Machine-learning estimates, not calculations

ML-DFT-HSE06 gives a nearest-neighbor F_O–Mg_In pair in ZnGaInO4 (P2/m) (an ordered alloy) (remark: shallow levels aren't counted) a (0/+) level relative to the valence band maximum of 0.08 eV.

ML-predicted DFT-HSE06 predicts that a nearest-neighbor Na_Si–H_i pair in sinoite (Si2N2O) has a pairing energy for (Na_Si-H_i)^2- formed from Na_Si^3- + H_i^+ (positive if bound) of 3.8 eV.

surrogate DFT-HSE06 predicts that N on O's site next to Re on Hf's site in monoclinic HfO2 (P21/c) (remark: shallow levels aren't counted) has a (0/+) level relative to the valence band maximum of 3.12 eV.

ML-predicted DFT-HSE06 predicts that C on La's site next to Na on La's site in hexagonal La2O3 (P-3m1) (remark: shallow levels aren't counted) has a (+/2+) level relative to the valence band maximum of 0.57 eV.

ML-predicted DFT-HSE06 gives a nearest-neighbor Mg_Al–Nb_Al pair in alpha-Al2O3 a pairing energy for neutral defects (positive if bound) of 4.94 eV.

ML-predicted DFT-HSE06 predicts that a nearest-neighbor V_P–Cl_i pair in 3C-GaP (remark: shallow levels aren't counted) has a (+/2+) level relative to the valence band maximum of 0.71 eV.

ML-estimated DFT-HSE06 gives a nearest-neighbor V_O–Li_i pair in beta-Ga2O3 a pairing energy for Fermi level at the host's own trapped hole's level (positive if bound) of -0.56 eV.

estimated DFT-HSE06 predicts that a nearest-neighbor Mo_Al–Cr_i pair in zinc blende AlAs (F-43m) has a pairing energy for (Mo_Al-Cr_i)^- formed from Mo_Al^- + Cr_i^0 (positive if bound) of 0.87 eV.

ML-DFT-HSE06 gives diffusion of the Cd_Si-V_Si complex in diamond-cubic Si (2+ charge state) a migration barrier of 1.68 eV.

surrogate DFT-HSE06 predicts that a nearest-neighbor Li_C–Ti_Si pair in 4H-SiC (P63mc) has a pairing energy for EF = Ev + Eg/2 (positive if bound) of 1.27 eV.

ML-predicted DFT-HSE06 predicts that Se interstitial migration in tetragonal TiSrO3 (neutral charge state) has a migration barrier of 1.33 eV.

surrogate DFT-HSE06 gives a nearest-neighbor C_O–N_O pair in rock salt MgO a pairing energy for neutral defects (positive if bound) of 1.82 eV.